Machine-learning estimates, not calculations

ML-predicted r2SCAN+rVV10 run on cubic TiRu(111)/C15 YNi2(111) interface finished: work of separation = 3.83 J m-2
ML-predicted r2SCAN+rVV10 run on orthorhombic SrCO3(001)/tetragonal BaTiO3(110) interface finished: work of separation = 0.83 J m-2
ML-predicted r2SCAN+rVV10 run on P4/nmm LaOF(100) on I-42d CuGaSe2(101) finished: work of separation = 0.51 J m-2
ML-predicted r2SCAN+rVV10 run on spinel MgSc2S4(100)/orthorhombic Y3TaO7(010) interface finished: work of separation = 1.93 J m-2
ML-predicted r2SCAN+rVV10 run on tetragonal RbN3(100)/rhombohedral CaCN2(11-20) interface finished: work of separation = 0.55 J m-2
ML-predicted r2SCAN+rVV10 run on Nb(110) on ZrSiO4(100) (zircon structure) (remark: this method failed a lab check: a work of adhesion's change between two substrates) finished: work of separation = 1.63 J m-2
ML-predicted r2SCAN+rVV10 run on trigonal IrGe4(0001)/cubic GaN(111)B interface (remark: this method failed a lab check: work of separation) finished: work of separation = 3.11 J m-2
ML-predicted r2SCAN+rVV10 run on monoclinic ZrS3(001)/paraelectric BaAl2O4(0001) interface finished: work of separation = 0.39 J m-2
ML-predicted r2SCAN+rVV10 run on tetragonal Hf2Ge(101)/orthorhombic HfSi(210) interface finished: work of separation = 3.05 J m-2
ML-predicted r2SCAN+rVV10 run on Im-3m W(110) on P63/mmc TlInS2(0001) (remark: this method failed a lab check: work of separation) finished: work of separation = 0.76 J m-2
ML-predicted r2SCAN+rVV10 run on CsCl-type LiTl(110)/fcc Rh(110) interface finished: work of separation = 3.13 J m-2
ML-predicted r2SCAN+rVV10 run on hexagonal Zr(0001)/α-BiTaO4(010) interface (remark: this method failed a lab check: work of separation) finished: work of separation = 2.18 J m-2